Sr6Se5S (space group C2/m, monoclinic), As(Se) defect, optimal growth conditions for forming the defect | ML-r2SCAN with HSE06 band edges (remark: further charges may be stable) | formation energy with the Fermi level at midgap: 0.67 eV
GeSn2I6 (space group P-31m, trigonal), Al(Ge) defect | an ML model of the study of a defect (r2SCAN+rVV10, against HSE06's band edges, with one trapped carrier's self-interaction removed) (remark: further charges may be stable) | defect formation energy at mid-gap under the most favorable growth conditions: 0.77 eV
AgCo2PSe4 (space group I-42m, tetragonal), H(i) defect, optimal growth conditions for forming the defect | ML-r2SCAN with HSE06 band edges (remark: further charges may be stable) | formation energy with the Fermi level at midgap: 1.51 eV
pyrope garnet Mg3Al2Si3O12, La(Mg) defect, optimal growth conditions for forming the defect | ML-r2SCAN with HSE06 band edges (remark: further charges may be stable) | formation energy with the Fermi level at midgap: 0.35 eV
ordered CuHg0.5Zn1.5AlTe4 (space group C2, monoclinic), Pd(i) defect | an ML model of the study of a defect (r2SCAN, against HSE06's band edges) (remark: further charges may be stable) | defect formation energy at mid-gap under the most favorable growth conditions: 1.40 eV
CuInSeS (space group Cc), interstitial H, in the growth that favours it most | ML-r2SCAN with HSE06 band edges (remark: further charges may be stable) | formation energy with the Fermi level at midgap: 1.37 eV
BaYAgSe3 (space group Cmcm, orthorhombic), F(Se) defect, optimal growth conditions for forming the defect | ML-r2SCAN+rVV10 with HSE06 band edges (remark: further charges may be stable) | formation energy with the Fermi level at midgap: 1.84 eV
FeAs2 (space group Pnnm, orthorhombic), Te(As) defect, optimal growth conditions for forming the defect | ML-r2SCAN with HSE06 band edges (remark: further charges may be stable) | formation energy with the Fermi level at midgap: 0.40 eV
Mg3BiSb (space group P-1, triclinic), V(Sb) defect, optimal growth conditions for forming the defect | ML-r2SCAN with HSE06 band edges (remark: further charges may be stable) | formation energy with the Fermi level at midgap: 1.58 eV
ordered Ga0.2Al0.8Sb (space group Imm2, orthorhombic), Sn(Sb) defect, optimal growth conditions for forming the defect | ML-r2SCAN+rVV10 with HSE06 band edges (remark: further charges may be stable) | formation energy with the Fermi level at midgap: 0.35 eV
Hf3SnO2(AsO4)4 (space group Cm, monoclinic), Sr(Hf) defect, optimal growth conditions for forming the defect | ML-r2SCAN with HSE06 band edges (remark: further charges may be stable) | formation energy with the Fermi level at midgap: 3.24 eV
Sc2WO6 (space group P42/mnm), interstitial H, in the growth that favours it most | ML-r2SCAN with HSE06 band edges (remark: further charges may be stable) | formation energy with the Fermi level at midgap: -0.11 eV